Estimates from a network trained on simulations (not first-principles results)

orthorhombic Th2IrPdP4 (space group Amm2) / ML-r2SCAN / elastic constant (C33) 231 GPa
Na(110)/SnO2-terminated BaSnO3(001) (cubic perovskite structure) / ML-r²SCAN+rVV10 (remark: this method failed a lab check) / contact angle 0 degrees
orthorhombic Mg5Ir6Sb (space group Immm) / ML-r2SCAN / resistivity times mean free path along worst axis 14.8 ×10⁻¹⁶ Ω m²
monoclinic Cs3K5As6Pb6 (space group Cm) / ML-r²SCAN+rVV10 and r²SCAN / hole polaron mass 0.99 m_e
orthorhombic SnTeS3 (space group Pnma) / ML-r²SCAN+rVV10 shifted to the HSE06 gap / onset of direct absorption at 10 per μm 2.04 eV
tetragonal TiTaGe2Sb2 (space group P4mm) / ML-r2SCAN / transverse sound speed 3.14 km/s
a-AsSbTeS (atomic ratio As:Sb:Te:S = 12:53:25:10) / ML-r²SCAN+rVV10 (remark: a learned potential made the glass) / mean bond length 2.794 Å